Estimates from a network trained on simulations for materials that may not exist (not calculations).

We ran ML-r2SCAN on Mg2Sc2Al7Ga in P4/mmm and found that its resistivity times mean free path along worst axis is 20.9 ×10⁻¹⁶ Ω m².
We ran ML-r2SCAN on YAu2Zn2In in P-3m1 and found that its cohesive energy with spin-orbit coupling is 3.24 eV/atom.
We ran ML-r²SCAN+rVV10 on Cu6VNbTe8 in P-4m2 and found that its zero point energy is 26.7 meV/atom.
We ran ML-r2SCAN on Ba2MgIr2 in Immm and found that its width of hyperbolic range is 0.000 eV.
When ordered Ba1.5Ca2.5Tm2W3O16 in I-4m2 is calculated with ML-r2SCAN, the vibrational free energy (600 K) is -61 meV/atom.
When Ca24Ga4Ag3Ir4Rh3 in P21 is calculated with ML-r2SCAN, the bulk over shear modulus is 2.12.
We ran ML-r2SCAN on NaNbAg2O4 in Pm (at 300 K) and found that its median speed (heat carriers) is 2.17 km/s.
When Mg2Rh8Ni in P4/mmm is calculated with ML-r2SCAN, the transverse sound speed is 2.96 km/s.